Approximate values from a learned model for materials that may not exist (not first-principles results)

ML-r²SCAN predicts that the Ta3B4/InGaP2(001) metal-semiconductor junction has an interface energy of 1.35 J/m².
ML-r²SCAN gives the dinickel silicide/AlGaAs2(001) metal-semiconductor junction an interface energy of 1.53 J/m².
ML-r²SCAN gives the AuCu3/gallium arsenide (001) metal-semiconductor junction an interface energy of 0.96 J/m².
ML-r²SCAN gives the Pt3Sn/Ga2AsP(001) metal-semiconductor junction an interface energy of 0.21 J/m².
ML-r²SCAN predicts that the VRh3/zinc telluride (001) metal-semiconductor junction has an interface energy of 0.92 J/m².
ML-r²SCAN predicts that ScCo on O-terminated diamond(001) has an interface energy of -5.93 J/m².
ML-r²SCAN gives the dinickel silicide/c-BN(001) metal-semiconductor junction an interface energy of 4.25 J/m².
ML-r²SCAN gives YTe on GaAs(001) an interface energy of -0.21 J/m².
ML-r²SCAN predicts that the VRh/O-terminated diamond(111) metal-semiconductor junction has an interface energy of -4.78 J/m².
ML-r²SCAN predicts that ScNiSi on Si(110) has an interface energy of 0.84 J/m².
ML-r²SCAN predicts that the NbZn3/boron arsenide (001) metal-semiconductor junction has an interface energy of 1.08 J/m².
ML-r²SCAN gives the CaAu5/α-Ga2O3(0001) metal-semiconductor junction an interface energy of -0.43 J/m².
ML-r²SCAN predicts that the ScPt3/aluminum arsenide (001) metal-semiconductor junction has an interface energy of 0.46 J/m².
ML-r²SCAN gives Zr3Ir on 6H-SiC(000-1) an interface energy of 0.59 J/m².
ML-r²SCAN gives the VRh3/diamond(001) metal-semiconductor junction an interface energy of 3.96 J/m².
ML-r²SCAN gives PdH on c-BN(110) an interface energy of 2.78 J/m².